# Values estimated by a neural network for materials that may not exist (not first-principles results)

| Crystal | Symmetry | Case | Functional | Result |
|---|---|---|---|---|
| rhombohedral Pd$_2$SnLi$_2$Sr$_2$(0001) surface | #166 | - | ML-r2SCAN | fluorine adsorption energy calculated with the r²SCAN functional -2.92 eV |
| monoclinic V$_2$MnSr$_2$O$_9$(100) surface | #6 | - | an ML model of the study of adsorption in HSE06+D4 (starting from r²SCAN's structures) | E$_{ads}$ of CO (HSE06+D4) -0.62 eV |
| rhombohedral Sn$_4$Ni$_3$Sc$_4$(01$\bar{1}$2) surface | #146 | - | an ML model of the study of adsorption in HSE06+D4 (starting from r²SCAN+rVV10's structures) | HSE06-D4 E$_{ad}$ of S -2.91 eV |
| hexagonal Ni$_5$VGe$_3$(10$\bar{1}$0) surface | #193 | - | ML-BEEF-vdW, on RPBE's structures | H adsorption energy (BEEF-vdW) -0.43 eV |
| tetragonal Pt$_2$ThSi$_2$(103) surface | #139 | - | ML-RPBE | RPBE-calculated hydrogen adsorption energy ΔE_H* -0.14 eV |
| TaSbO5 | C2/c | (201) surface | ML-r2SCAN | fluorine adsorption energy calculated with the r²SCAN functional 0.54 eV |
| tetragonal Ru$_2$CoB$_2$(201) surface | #127 | - | an ML model of the study of adsorption in HSE06 (starting from r²SCAN's structures) | ΔE_H* (HSE06) -0.62 eV |
| trigonal Nb$_{12}$KC$_8$Se$_8$(0001) surface | #164 | - | an ML model of the study of adsorption in HSE06 (starting from r²SCAN's structures) | E$_{ads}$ of OH (HSE06) 1.27 eV |
| tetragonal Al$_3$Pd$_2$Ni(110) surface | #123 | - | ML-RPBE | RPBE-calculated hydrogen adsorption energy ΔE_H* -0.15 eV |
| monoclinic Zr$_2$SiAs(10$\bar{1}$) surface | #11 | - | ML-r2SCAN | ΔE_CO* (r2SCAN) -1.18 eV |
| Sc3NiIr2 | P4/mmm | (100) surface | ML-RPBE | RPBE-calculated hydrogen adsorption energy ΔE_H* -0.83 eV |
| monoclinic Ir$_3$Ba$_4$S$_{10}$(100) surface | #14 | - | ML-RPBE | RPBE-calculated hydrogen adsorption energy ΔE_H* -0.43 eV |
| monoclinic TbTlP$_2$Se$_6$(100) surface | #4 | - | ML-r2SCAN | ΔE_OOH* (r2SCAN) 3.95 eV |
| trigonal Ta$_7$V$_8$O$_{24}$(0001) surface | #156 | - | ML-r2SCAN | fluorine adsorption energy calculated with the r²SCAN functional -2.08 eV |
| orthorhombic Sn$_2$Sr$_3$Ba(010) surface | #26 | - | ML-r2SCAN | sulfur adsorption energy calculated with the r²SCAN functional -2.67 eV |
| Pd6AuIn | C2/m | (001) surface | an ML model of the study of adsorption in HSE06+D4 (starting from r²SCAN's structures) | HSE06-D4 E$_{ad}$ of H -0.75 eV |